* Ag8PdCr7O16 [No. 12]: ML-r²SCAN energy advantage of parallel spin alignment over the best alternative arrangement -8 meV per magnetic atom
* ordered Mg0.5Zn0.5Cu2 [No. 164]: ML-r²SCAN lowest free-carrier plasma energy 7.7 eV
* TbPmBr6 [No. 155]: ML-r2SCAN+rVV10 in-plane electron effective mass m*ab 2.9 m₀
* La4IrSc12 [No. 229]: ML-r²SCAN density of states at the Fermi energy 1.1 per eV per atom
* Sr5MgInGa4 [P42/mnm]: ML-r²SCAN stiffness matrix element C12 19 GPa
* ScTa2Pd9 [P4/mmm]: ML-r²SCAN ε″ (interband, 5 eV) 8.2
* PdAg3Al12 [No. 123]: ML-r²SCAN lowest free-carrier plasma energy 6.7 eV
* C6H5Br3Se [No. 15]: ML-r2SCAN with spin–orbit coupling linear spin-splitting coefficient of the conduction band 0.000 eV Å
* MnPt4 [No. 229]: ML-r2SCAN+rVV10 magnitude of the spin polarization at the Fermi level 0 %
* Bi2AlNi [No. 123]: ML-r²SCAN spectral reflectance R(λ) at 550 nm 61 %
* BaPdAsSi2 [No. 119]: ML-r²SCAN spectral reflectance R(λ) at 633 nm 46 %